Estimated by a model fitted to DFT

We ran estimated HSE06 on Ag on Hf's site next to F on O's site in monoclinic HfO2 and found that its binding energy (positive if they attract) (Ag_Hf(0) + F_O(+1) → Ag_Hf–F_O(+1)) is 0.55 eV.
When N on the Si sublattice paired with a single Be interstitial at nearest-neighbour distance in c-Si is calculated with ML-estimated HSE06, the energy lowering upon pairing, N_Si(-1) + Be_i(0) → N_Si–Be_i(-1) is 1.66 eV.
We ran ML-predicted HSE06 on arsenic substituting for silicon paired with bismuth substituting for carbon in 4H-SiC and found that its pair binding energy (As_Si(+1) + Bi_C(-1) → As_Si–Bi_C(0)) is 0.92 eV.
When C on the O sublattice immediately neighbouring N on the O sublattice in β-Ga2O3 is calculated with ML-estimated HSE06 (remark: shallow levels aren't counted), the +1/-1 level below the conduction band minimum is 1.15 eV.
We ran surrogate r2SCAN on Ta interstitial with charge +5 in GaAs (zinc-blende) and found that its rate-limiting migration barrier is 2.38 eV.
We ran ML-predicted HSE06 on the Cr_i defect as a nearest neighbour of In on the Zr sublattice in monoclinic ZrO2 in P21/c (remark: shallow levels aren't counted) and found that its ε(+2/+1) referenced to the valence band edge is 2.19 eV.
When Ni at an interstitial site and the Zr-on-Al substitution side by side in alpha-Al2O3 is calculated with surrogate HSE06 (remark: shallow levels aren't counted), the energy of the +4/+3 transition below the conduction band bottom is 7.81 eV.
When the nearest-neighbour pair of O at a site normally held by N and one Fe atom in place of a host Al atom in wurtzite AlN is calculated with ML-predicted HSE06, the neutral binding energy is 3.11 eV.
We ran ML-estimated HSE06 on a complex of I on the N site and an extra, interstitial O atom in wurtzite GaN in P63mc (remark: shallow levels aren't counted) and found that its E(+2/0) − E_VBM is 1.42 eV.